Machine-learning estimates, not calculations

compound & space group & system & method & remark & result \\
\hline
HfZrO4 & Pc & interstitial Lu atom [+3], ordered ferroelectric & ML-r2SCAN & - & migration enthalpy 2.25 eV \\
4H-SiC & - & Bi substituting for Si next to one Al atom in place of a host Si atom & surrogate HSE06 & - & fixed-charge binding energy (q = 0) 0.49 eV \\
Ge-I & - & Al_Ge-Se_Ge pair & estimated HSE06 & - & neutral binding energy 1.74 eV \\
fluorite CeO2 & - & Mg on Ce's site next to Nb on Ce's site & surrogate HSE06 & - & pair binding energy at total charge +2 0.45 eV \\
bulk hexagonal BN & - & Mg on B's site next to Ti on B's site & ML-estimated HSE06 & shallow levels aren't counted & transition level above valence band (+2/+1) 0.28 eV \\
AlN & - & interstitially diffusing Bi, q = +1, wurtzite & ML-r2SCAN & - & migration enthalpy 1.28 eV \\
CaF2 & Fm-3m & H_i defect in the first coordination shell of the Sn-on-Ca substitution & estimated HSE06 & - & binding energy (positive if they attract) (Fermi level at mid-gap) 0.61 eV \\
bulk 2H-WS2 & - & C_W substitution next to a P atom occupying a S site & estimated HSE06 & - & binding energy at E_F = the conduction band's bottom -0.55 eV \\
zinc-blende SiGe & - & As_Si-Na_i complex, an ordered alloy & surrogate HSE06 & - & binding energy (positive if they attract) (As_Si(+1) + Na_i(+1) + 2 e⁻ → As_Si–Na_i(0)) 0.16 eV \\
β-Si3N4 & - & Ti at a Si site beside substitutional S on the N sublattice & ML-HSE06 & - & binding energy (positive if they attract) (between neutral defects) 2.29 eV \\
zinc-blende AlAs & - & 0 state of interstitial Re atoms & ML-estimated r2SCAN & - & migration barrier 1.29 eV \\
bromellite (BeO) & - & silicon on the oxygen site beside gallium substituting for beryllium & ML-estimated HSE06 & - & binding energy of the complex formed via Ga_Be(+1) + Si_O(+2) → Ga_Be–Si_O(+3) -0.04 eV \\
sinoite (Si2N2O) & - & single Co interstitial next to Co at an interstitial site & ML-HSE06 & shallow levels aren't counted & transition level above valence band (+2/+1) 3.73 eV \\
2H-WSe2 & P63/mmc & Re on W's site next to Ti on W's site & ML-HSE06 & - & binding energy (Fermi level at mid-gap) 0.81 eV \\
α-quartz SiO2 & - & substitutional scandium on the silicon sublattice next to an extra, interstitial potassium atom & estimated HSE06 & - & binding energy (attraction positive) for Sc_Si(-1) + K_i(+1) → Sc_Si–K_i(0) 1.34 eV \\
wurtzite GaN & - & Li_Ga-V_Ga complex & ML-HSE06 & - & complex binding energy with E_F at the conduction band's bottom -2.25 eV \\